Short answer: ML-estimated Debye temperature Θ_D of FeN4Al5 is 978 kelvin. Short answer: ML-estimated bulk modulus of Y0.99La0.01As0.994P0.006O4 is 150 GPa.